Surrogate-model predictions

LaTaO$_4$(100) covered by Fe$_4$N(110); ML-r2SCAN+rVV10 (remark: this method failed a lab check: work of separation); work of separation: 1.7 J/m²
Sb$_2$TeSe$_2$(0001) covered by Al(110); ML-r2SCAN+rVV10 (remark: this method failed a lab check: work of separation); work of separation: 0.4 J/m²
V(110) on a TiSi-terminated Ti$_5$Si$_3$(10$\bar{1}$1) substrate; ML-r2SCAN+rVV10 (remark: this method has passed no lab check, and failed one on pairs that react); work of separation: 3.9 J/m²
CoPt(001) covered by MoN(10$\bar{1}$0); ML-r2SCAN+rVV10; work of separation: 3.9 J/m²
Zr$_3$GeO$_8$(001) covered by TbHg(100); ML-r2SCAN+rVV10 (remark: this method failed a lab check: work of separation); work of separation: 3.4 J/m²
YGa$_2$(10$\bar{1}$1) covered by Pt$_5$Se$_4$(001); ML-r2SCAN+rVV10; work of separation: 1.9 J/m²
Y(0001) on a C49-type TiSi$_2$(010) substrate; ML-r2SCAN+rVV10 (remark: this method has passed no lab check, and failed one on pairs that react); work of separation: 3 J/m²
CeO$_2$(110) covered by Er$_2$O$_2$Se(01$\bar{1}$1); ML-r2SCAN+rVV10; work of separation: 1.1 J/m²
TaAs$_2$(10$\bar{1}$) covered by Sr(10$\bar{1}$0); ML-r2SCAN+rVV10; work of separation: 2.2 J/m²
Cu$_3$Sn(001) covered by Pd$_7$Se$_2$(10$\bar{1}$); ML-r2SCAN+rVV10; work of separation: 2.5 J/m²
Nb$_{21}$S$_8$(110) covered by AuZn(110); ML-r2SCAN+rVV10; work of separation: 3.6 J/m²
CaMg$_2$As$_2$(0001) covered by MoP(10$\bar{1}$0); ML-r2SCAN+rVV10 (remark: this method failed a lab check: work of separation); work of separation: 1.1 J/m²